Estimates for ideal, clean interfaces

1T-PtTe2 (0001) on an orthorhombic SrGd2O4 (001) substrate | surrogate r2SCAN+rVV10 (remark: this method failed a lab check: work of separation) | work of separation 0.47 J/m²
aluminium diboride-structured MgB2 (10−11) covered by TiAl (101) | surrogate r2SCAN+rVV10 (remark: this method has passed no lab check, and failed one on pairs that react) | work of separation 3.4 J/m²
cubic SrTl (100) on a cubic NaF (100) substrate | surrogate r2SCAN+rVV10 (remark: this method failed a lab check: work of separation) | work of separation 0.35 J/m²
tetragonal AgInS2 (110) on a cubic Ba2MgWO6 (110) substrate | surrogate r2SCAN+rVV10 | work of separation 0.68 J/m²
α-W (110) on an orthorhombic FeAl6 (001) substrate | surrogate r2SCAN+rVV10 | work of separation 4.42 J/m²
cubic Mo3Si (100) on an α-MoGe2 (101) substrate | surrogate r2SCAN+rVV10 | work of separation 3.88 J/m²
Cmcm TaB(010) on Cmcm TiSi2(010) | surrogate r2SCAN+rVV10 | work of separation 4.82 J/m²
hexagonal Ti3Se4 (10-10) on a tetragonal CrO2 (110) substrate | surrogate r2SCAN+rVV10 | work of separation 2.35 J/m²
tetragonal CsN3 (100) on a trigonal CaI2 (0001) substrate | surrogate r2SCAN+rVV10 | work of separation 0.18 J/m²
Cmcm Zr3AlN(001) on Im-3m Li(110) | surrogate r2SCAN+rVV10 | work of separation 1.8 J/m²
C-terminated antiperovskite-structured Ti3AlC (111) covered by AgMg (110) | surrogate r2SCAN+rVV10 (remark: this method has passed no lab check, and failed one on pairs that react) | work of separation 2.77 J/m²
cubic LaRu2 (111) on a cubic Na2Se (110) substrate | surrogate r2SCAN+rVV10 (remark: this method failed a lab check: work of separation) | work of separation 0.99 J/m²
P63/mmc RhTe(10-10) on Pca21 HfO2(110) | surrogate r2SCAN+rVV10 (remark: this method failed a lab check: work of separation) | work of separation 0.52 J/m²
orthorhombic PtO2 (010) on a tetragonal ZnF2 (100) substrate | surrogate r2SCAN+rVV10 | work of separation 2.44 J/m²
tetragonal NiSi3P4 (100) on a tetragonal Cu2WS4 (001) substrate | surrogate r2SCAN+rVV10 | work of separation 0.21 J/m²
Pm-3m TlCl(110) on P-1 HfZrO4(001) [baddeleyite (001)] | surrogate r2SCAN+rVV10 | work of separation 0.66 J/m²